{"formula": "AgBiF2PoSr3", "sg": "P4/nmm", "xc": "ML-r2SCAN+rVV10 shifted to the HSE06 gap", "n at 589 nm": 3.32}